Machine-learning estimates, not calculations

| Compound | Theory | Remark | W_sep [J m-2] |
|---|---|---|---|
| Pd (111)/LaGaO3 (100) (orthorhombic perovskite structure) interface | ML-r²SCAN+rVV10 | this method failed a lab check: a work of adhesion's change between two substrates | 1.42 |
| MoSi2-type TaNi2 (112) grown on α-V3S (110) | ML-r²SCAN+rVV10 | - | 4.13 |
| CsCl-type YbPd (110) grown on orthorhombic W2C (111) | ML-r²SCAN+rVV10 | - | 2.88 |
| hexagonal InN (11-20) grown on rhombohedral MoS2 (0001) | ML-r²SCAN+rVV10 | - | 0.44 |
| Imma BaAg2(011) on Fm-3m Al(111) | ML-r²SCAN+rVV10 | - | 1.33 |
| hexagonal Be (0001) grown on perovskite YScO3 (001) | ML-r²SCAN+rVV10 | this method failed a lab check: work of separation | 1.65 |
| monoclinic Hf2Te (001) grown on tetragonal Cr5B3 (001) | ML-r²SCAN+rVV10 | - | 2.68 |
| Sc(0001) on SiC(10−10) (4H structure) | ML-r²SCAN+rVV10 | this method failed its lab check | 4.12 |
| tetragonal Zr2Si (001) grown on trigonal SrMg2Bi2 (10-11) | ML-r²SCAN+rVV10 | this method failed a lab check: work of separation | 1.54 |
| R-3c GaF3(01-12) on Pnma CaSnO3(010) | ML-r²SCAN+rVV10 | - | 0.79 |
| hexagonal PdTe (10-10) grown on cubic MgAg (111) | ML-r²SCAN+rVV10 | - | 1.7 |
| Mg (0001)/HfO2 (210) (polar orthorhombic hafnia structure) interface | ML-r²SCAN+rVV10 | this method failed a lab check: a work of adhesion's change between two substrates | 1.15 |